Properties predicted by machine learning (not first-principles results)

## Na2Sb2(N2O4)F6 (C2/c)
ML-r²SCAN results
average phonon frequency: 366 cm^-1

## NbIr7 (Fm-3m)
ML-r²SCAN results
predicted Eg^SOC: 0.0 eV

## film of trigonal CaZn2As2(10-11) on hexagonal Sc2O2S(0001)
ML-r²SCAN+rVV10 results
interface dipole barrier: 0.3 eV

## Ba2US4 (Pbam)
ML-HSE06 results
predicted min. direct gap: 2.4 eV

## LaTaPdO6 (P4_2nm)
ML-r²SCAN+U results
12 component of the elastic stiffness tensor in Voigt notation: 178 GPa

## F2In5Rh5 (P4mm)
ML-r²SCAN results
resistivity–mean free path product along the best axis: 18 ×10⁻¹⁶ Ω m²

## Ba3Sc3Ga9Ag8Ir3 (P-1)
ML-r²SCAN results
Im ε_inter at ħω = 3 eV: 11

## LaTi3Co4O12 (P31m)
ML-r²SCAN+U results
Curie–Weiss θ: -30 K